Properties predicted by machine learning for materials that may not exist (not calculations)

ML-r2SCAN+U gives SFeSi4O10 (P21212) a shear modulus of 23.4 GPa.
ML-PBEsol gives Ni3Cd3Sc4Mg6Y3 (P3m1, #156) a shear modulus of 24.9 GPa.
ML-r2SCAN gives Ta2Sc2Ca2As2O13 (Imm2, #44) a shear modulus of 56 GPa.
ML-r2SCAN gives Bi2AgSbO6 (Pm, #6) a shear modulus of 38.5 GPa.
ML-r2SCAN+rVV10 predicts that BaNa2SiSeS3 (Pmn21, #31) has a shear modulus of 15.5 GPa.
ML-r2SCAN gives NiMo5Nb6 (Cmmm, #65) a shear modulus of 81 GPa.
ML-r2SCAN gives S2PtFe (P21/m, #11) a shear modulus of 36.2 GPa.
ML-r2SCAN gives BiGaSc4SbP (P4/mmm, #123) a shear modulus of 40.8 GPa.
ML-r2SCAN gives ZnZr12Cd3 (P4/mmm, #123) a shear modulus of 45.1 GPa.
ML-r2SCAN predicts that InGdN2 (Pna21) has a shear modulus of 39.5 GPa.
ML-r2SCAN+rVV10 gives BiZr (P4/nmm, #129) a shear modulus of 26.6 GPa.
ML-r2SCAN predicts that ScSrSb (P63/mmc, #194) has a shear modulus of 27.5 GPa.
ML-r2SCAN+rVV10 gives Nd4SbO3 (C2/m, #12) a shear modulus of 47.1 GPa.
ML-r2SCAN+rVV10 predicts that Bi2V2Sr2O (I4/mmm, #139) has a shear modulus of 36.4 GPa.
ML-r2SCAN predicts that Pt4NiCo (P3m1, #156) has a shear modulus of 89 GPa.
ML-r2SCAN gives LaNbSi2MoC (P-6m2, #187) a shear modulus of 93 GPa.